According to ML-r²SCAN, Ca/Hg site exchange in HgCa$_{5}$O$_{6}$ [C2/m, #12] (charge: 0) has an energy to exchange two nearby atoms of 0.0 eV.
According to ML-r²SCAN, K2Pt9Ga3 [Cmcm] has an energy of formation of -0.4 eV per atom.
According to ML-GGA-PBEsol, CdScTeS [I4/mmm, #139] has a bulk modulus of 58 GPa.
According to ML-r2SCAN+rVV10, the (010) surface of YBiS3 [Cmc21] (from the bulk band edges) has an ionization potential of 6.3 eV.
According to ML-r²SCAN, the RuAl/AlN(10$\bar{1}$0) metal-semiconductor junction has an interface energy of 2.5 J/m².
At the ML-r²SCAN level, the (001) surface plane of ZnSn$_{2}$O$_{5}$ [Cmcm, #63] (from the bulk band edges) shows an ionization potential of 6.7 eV.
At the ML-r2SCAN+rVV10 with HSE06 band edges level, monolayer PtS$_{2}$/Cu$_{3}$Au(111) (remark: this method failed a lab check) shows an electron barrier of 1.0 eV.
At the ML-r2SCAN+rVV10 level, non-crystalline Te$_{6}$Sb$_{67}$S$_{27}$ (remark: a learned potential made the glass) shows a formation energy of 0.0 eV/atom.